MnTi₃O₇ (manganese titanium oxide) (space group #146) / ML-DFT-r2SCAN / mh: 12.8 m0
NaUN₂ (sodium uranium nitride) (space group #141) / ML-DFT-r2SCAN / mh: 8.1 m0
C₁₂H₈N₆O₂Se (space group #15) / ML-r2SCAN+rVV10 / mh: 5.6 m0
Ba₂ZnTi₃O₉ (barium zinc titanium oxide) (space group #2) / ML-r2SCAN+rVV10, averaged at 300 K / direction-averaged hole mass: 5.4 m0
K2Li4SbP (space group Pmm2) / ML-r2SCAN+rVV10 / mh: 0.53 m0
PrLaCa₈Te₈As₂ (space group #87) / ML-r2SCAN+rVV10 / mh: 0.62 m0
TlAg₂Cu₂Na₇As₄ (space group #8) / ML-r2SCAN+rVV10 / mh: 0.50 m0
AuBiPb₂SrS₅ (space group #8) / ML-r2SCAN+rVV10 / mh: 0.58 m0
Rb₈Si₃PtI₁₈Cl₄ (space group #9) / ML-r2SCAN+rVV10 / mh: 5.6 m0
CuInHfTe₃ (copper indium hafnium telluride) (space group #11) / ML-r2SCAN+rVV10 / mh: 0.44 m0
ZrBeP2 (space group I-42d) / ML-r2SCAN+rVV10 / mh: 0.59 m0
AgLaO₂ (silver lanthanum oxide) (space group #166) / ML-DFT-r2SCAN / mh: 2.47 m0
Rb₂Li₂PaTe₄ (rubidium lithium protactinium telluride) (space group #12) / ML-r2SCAN+rVV10 / mh: 19.7 m0
Po3O6F2 (space group P21/c) / ML-r2SCAN+U / mh: 2.97 m0
Na2Ni2PtO6 (space group C2/m) / ML-r2SCAN+U / mh: 3.7 m0
SrN₂H₆I₂ (space group #12) / ML-r2SCAN+rVV10 / mh: 1.54 m0
CsCeTa₂O₇ (cesium cerium tantalum oxide) (space group #123) / ML-r2SCAN+U / mh: 21.1 m0
C32H28N2S4 (space group P-1) / ML-r2SCAN+rVV10 / mh: 5.9 m0
FeGa₃O₆ (iron gallium oxide) (space group #2) / ML-DFT-r2SCAN / mh: 6.9 m0
Al4N5H3 (space group P3) / ML-DFT-r2SCAN / mh: 2.83 m0
NiPdGaF₆ (nickel palladium gallium fluoride) (space group #1) / ML-r2SCAN+U / mh: 15.9 m0
Rb₄P₈Pd₆Se₂₁S₇ (space group #4) / ML-DFT-r2SCAN / mh: 4.4 m0
Rb₅CrI₆ (rubidium chromium iodide) (space group #12) / ML-r2SCAN+rVV10 / mh: 12.6 m0
Na₂BeSnSe₄ (sodium beryllium tin selenide) (space group #82) / ML-r2SCAN+rVV10 / mh: 0.83 m0
Li₂InAlTe₄ (lithium indium aluminum telluride) (space group #5) / ML-r2SCAN+rVV10 / mh: 0.75 m0
Cd₃VCl₈ (cadmium vanadium chloride) (space group #166) / ML-r2SCAN+U+rVV10 / mh: 15.4 m0
Ag₆Zn₅Pa₂MgO₁₄ (space group #9) / ML-DFT-r2SCAN / mh: 3.4 m0
Sn₂Ba₂Ge₂Te₅Se₅ (space group #15) / ML-r2SCAN+rVV10 / mh: 1.08 m0
CuMg30FeO32 (space group P4/mmm) / ML-r2SCAN+U+rVV10 / mh: 20.0 m0
NpCe₃Sr₄Ge₂N₉ (space group #166) / ML-r2SCAN, averaged at 300 K, over all directions / direction-averaged hole mass: 3.2 m0
Tl₄TeCl₂ (space group #146) / ML-r2SCAN+rVV10 / mh: 0.96 m0
C₁₀H₂₆IKN₂O₆ (space group #2) / ML-r2SCAN+rVV10 / mh: 18.0 m0